# Properties predicted by machine learning for materials that may not exist

[ML-r²SCAN] Au [Fm-3m], dilute Si solute: ΔH_sol (elemental solute reference) = 0.98 eV
[ML-HSE] rhombohedral In6MoO12 [R-3, #148], Sn substituting for In (remark: further charges may be stable): donor level (+1/0) above Ev = 3.12 eV
[ML-HSE] orthorhombic K3TaO4 [Pnma, #62]: estimated bandgap = 5.37 eV
[ML-r²SCAN] orthorhombic CsCaZrF7(1 3 0) slab [Cmcm, #63]: ionization energy = 8.29 eV
[ML-r2SCAN+rVV10] monoclinic Mn2SnS6(0 0 1) slab [C2/m, #12], from the bulk band edges: ionization energy = 6.31 eV
[ML-r²SCAN] trigonal Mg2Ir3Sn2 [P-31m, #162]: plasma energy ħω_p (r2SCAN) = 4.70 eV
[ML-r2SCAN+D4] Hf5Ti5Te4As4Se4 [C2/m]: formation enthalpy = -1.16 eV atom⁻¹
[ML-r2SCAN+rVV10] amorphous Hf63Sc20Mg17 oxide (remark: a learned potential made the glass): ΔEf = -3.64 eV atom⁻¹
[ML-r2SCAN with HSE06 band edges] ScRe2/Ge(001) interface (remark: this method failed a lab check): φBn = 0.37 eV
[ML-r²SCAN] orthorhombic HfNbAl [Imma, #74]: shear modulus G = 72 GPa
[ML-r2SCAN+rVV10] glassy Si-Al-O-N (cation ratio Si:Al = 79:21, N/(N+O) = 0.05) (remark: a learned potential made the glass): mass density = 2.36 g/cm³
[ML-r²SCAN] hexagonal AlGaB4Rh3W2Au24(10-13) slab [P6_3/mmc, #194]: surface energy γ = 1.07 J m⁻²
[ML-r²SCAN] orthorhombic Ca2HfSnO6 [Cmc2_1, #36], neutral O vacancy, O-rich chemical potentials: ΔEf = 4.18 eV
[ML-r2SCAN+rVV10 with HSE06 band edges] monolayer HfSe2 on NbC(100) (remark: this method failed a lab check): φBn = 0.19 eV
[ML-r²SCAN] monoclinic LaThF7 [P2_1, #4]: formation enthalpy = -3.92 eV atom⁻¹
[ML-HSE] glassy Si–As–Te (9 at.% Si, 85 at.% As and 6 at.% Te) (remark: a learned potential made the glass): estimated bandgap without tail states = 1.66 eV